Machine-learning estimates, not calculations

According to estimated r2SCAN+rVV10, orthorhombic Cu₃Ge(100) with a L12 Ni₃Si(110) overlayer has a work of separation per unit area of 3.64 J m-2.
According to estimated r2SCAN+rVV10, Ti(0001) bonded to Sr-terminated SrSnO₃(010) (remark: this method failed a lab check: a work of adhesion's change between two substrates) has an interface separation energy of 1.84 J m-2.
According to estimated r2SCAN+rVV10, hexagonal Al₅C₃N(0001) with a hexagonal Zn(0001) overlayer (remark: this method failed a lab check: work of separation) has a work of separation per unit area of 0.95 J m-2.
At the estimated r2SCAN+rVV10 level, cubic K₂Se(111) with a tetragonal Y₂BiO₂(001) overlayer (remark: this method failed a lab check: work of separation) shows a work of separation per unit area of 0.32 J m-2.